Machine-learning estimates for known or invented materials (not calculations).

[ML-r²SCAN+rVV10 with HSE06 band edges] RbLuO2(0001)/RbHoSe2(10-14) heterostructure (remark: 4f levels left out): valence band discontinuity ΔEv (positive if higher in the film) = 1.8 eV
[ML-r²SCAN+rVV10 with HSE06 band edges] R-3m GeSb2Te4(0001) on Imma Zn2SnO4(001) [spinel (100)]: valence band discontinuity ΔEv (positive if higher in the film) = 1.6 eV
[ML-r²SCAN+rVV10 with HSE06 band edges] BaTiSi3O9(0001)/ScAlN2(100) [wurtzite (11-20)] heterostructure: valence band discontinuity ΔEv (positive if higher in the film) = -2.0 eV
[ML-r²SCAN+rVV10 with HSE06 band edges] InAs(110)/FeP2(010) heterostructure: valence band discontinuity ΔEv (positive if higher in the film) = 0.6 eV
[ML-r²SCAN+rVV10 with HSE06 band edges] rhombohedral MoS2(0001)/YOF(0001) heterostructure, fit 2: valence band discontinuity ΔEv (positive if higher in the film) = 1.8 eV
[ML-r²SCAN+rVV10 with HSE06 band edges] Sc2Se3(001)/Cu2WS4(001) heterostructure: valence band discontinuity ΔEv (positive if higher in the film) = 1.4 eV
[ML-r²SCAN+rVV10 with HSE06 band edges] LaOS(201)/B6P(10-11) heterostructure: valence band discontinuity ΔEv (positive if higher in the film) = 1.0 eV
[ML-r²SCAN+rVV10 with HSE06 band edges] TiO2(100) (P4_2/mnm)/Ba2ZrO4(110) heterostructure: valence band discontinuity ΔEv (positive if higher in the film) = -0.2 eV
[ML-r²SCAN+rVV10 with HSE06 band edges] ZnTe(100)/cubic PbTiO3(110) heterostructure: valence band discontinuity ΔEv (positive if higher in the film) = 2.1 eV
[ML-r²SCAN+rVV10 with HSE06 band edges] ZnSnSb2(100)/SnSe2(0001) heterostructure: valence band discontinuity ΔEv (positive if higher in the film) = 1.1 eV
[ML-r²SCAN+rVV10 with HSE06 band edges] P4/nmm CaHBr(001) on P42/mnm MgTa2O6(100): valence band discontinuity ΔEv (positive if higher in the film) = 1.7 eV
[ML-r²SCAN+rVV10 with HSE06 band edges] I4/mmm Ca4P2O(101) on P-3m1 Pd3P2S8(0001): valence band discontinuity ΔEv (positive if higher in the film) = 1.6 eV